Estimates, from a fitted model

ML-estimated transverse sound velocity [m/s]
K8Cd9.2Cu8.8Sb28 = 1688
Bi1 N2 Ti2 = 2878
Hf1 Rh1 Sb1 = 2459
LuNi0.9Co0.1Sb = 2576
Zr2AlN = 4149
K3Ba3GaSb4 = 1728
Bi3 Zn4 = 1493
Ge0.87Mn0.0475Zn0.0025Sb0.08Te = 1833
Be1 Fe2 S4 = 2907
Ag2Se0.98S0.02 = 1235
Mg1.98Te0.02Si0.79Sn0.2Sb0.01 = 4215
As1 Ca1 Sr1 = 2804
Al1 Bi2 Na3 = 1623
Mg1 Rh2 Sb2 Ti1 = 2578
Sr0.25Sc0.75 = 2539
NaFe0.96Co0.04As = 2437
Ca3 Co2 O12 Si3 = 4849
N1 O10 Y5 = 3628
Fe2.88O4V0.1 = 3559
cubic Ag1 Nd1 Te2 (space group Fm-3m, #225) = 1762
Tl2Ga0.01Ge0.99Se3 = 1146